Provenance: each value below was estimated by a machine-learned model emulating the named method, and none was calculated or measured. Some random noise has been added.

Result for Li replacing Ge next to Ni replacing Si (Li_Ge–Ni_Si) in zinc-blende Si₀.₅Ge₀.₅ (ordered alloy structure), estimated HSE06 hybrid DFT level, binding energy (positive if they attract) (between neutral defects): 1.6 eV.
Estimated r2SCAN+rVV10 puts the relaxed adhesion energy (work per area to split the interface, minimized over which surface keeps the impurity) for a film of Na(110) on Ru-ended caesium chloride-structured RuSi(111) with 1/3 ML of boron at the interface (remark: this method has passed no lab check, and failed one on pairs that react) at about 1.67 J/m^2.
What does estimated r2SCAN meta-GGA give for the minimum segregation energy (interface minus semiconductor interior, at the most favourable site) of Pd5B2 on Si(111) with a single niobium interstitial at the interface (remark: an idealized interface)? -1.9 eV.
Q: What is the estimated HSE06 hybrid DFT binding energy (> 0 is attractive) for neutral defects for an As–Hf defect pair (As_Si–Hf_Ge) in zinc-blende Si₀.₅Ge₀.₅ (ordered alloy structure)? A: 1.4 eV.
For the work of adhesion (energy per area to part the interface into relaxed surfaces, leaving the impurity where the energy is lower) for Sb(0001) bonded to TaN-ended ε-Fe2N-structured Ta2N(-12-11) with oxygen at 1.57 monolayer coverage in between (remark: this method has passed no lab check, and failed one on pairs that react), the estimated r2SCAN+rVV10 value is 0.6 J/m^2.
For a vacancy decorated with two N on adjacent substitutional sites in diamond cubic Si (Fd-3m), the total complex binding energy (summed formation energies of the neutral constituents minus that of the neutral cluster) at the estimated HSE06 hybrid DFT level of theory is 5.16 eV.
The segregation energy obtained with estimated r2SCAN meta-GGA for substitutional antimony on the Si site at the boundary between Si(111) and a film of ReSi (relaxed from COD 4124670) (remark: an idealized interface) is about -0.8 eV.
As for an interface between LaGe (relaxed from COD 7222537) and Ge(110) containing silicon on a host lattice site (remark: an idealized interface), the solute segregation energy (energy with the dopant at its preferred interface site less that with it in the semiconductor) with estimated r2SCAN meta-GGA comes out at 0.3 eV.
According to estimated HSE06 hybrid DFT, the binding energy (positive if they attract) (between neutral defects) for Bi on Al's site next to Fe on Al's site in theta-Al2O3 (C2/m) equals 1.2 eV.
For reference, the estimated r2SCAN meta-GGA work of separation for wurtzite-structured BeO(11-20) coated with Ta(110), with a sheet density of 8.2e14 oxygen atoms per cm² at the boundary (remark: not checked against measurements) is 0.8 J/m^2.
Estimated r2SCAN meta-GGA best-site segregation energy for one sodium atom in an interstitial position at the buried interface of HfGa2-covered Ge(001) (remark: an idealized interface): about -1.11 eV.
If you need the E<sub>bind</sub> (neutral defects, > 0 is attractive) for the F-Bi pair (F<sub>i</sub>–Bi<sub>Ge</sub>) in zinc-blende SiGe (alloy in an ordered configuration), estimated HSE06 hybrid DFT gives about 1.6 eV.
Estimated relaxed work of adhesion for the interface between Cu(111) and Ga2O3(100) (β-gallia type) containing 0.60 ML of oxygen (remark: not checked against measurements) (estimated r2SCAN meta-GGA): about 0.5 J/m^2.
Going by estimated HSE06 hybrid DFT, the E_bind (neutral defects, positive means attraction) for the In_Al-Coᵢ complex in corundum (alumina) should be about 0.86 eV.
At the estimated HSE06 hybrid DFT level, the neutral-interstitial binding energy for the defect in Ge made by adding an interstitial hafnium atom to a single Mg3V defect is about 2.54 eV.
Result for Sr(111) deposited over a sheet density of 8.5e14 titanium atoms per cm² on W-ended tungsten carbide-structured WC(0001) (remark: this method has passed no lab check, and failed one on pairs that react), estimated r2SCAN+rVV10 level, relaxed separation energy per unit area: about 1.68 J/m^2.
Going by estimated r2SCAN+rVV10, the relaxed work of adhesion for TaN-ended ε-Fe2N-structured Ta2N(10-11) coated with Ba(110), with carbon at a coverage of 1.12 ML at the boundary (remark: this method has passed no lab check, and failed one on pairs that react) should be 1.8 J/m^2.
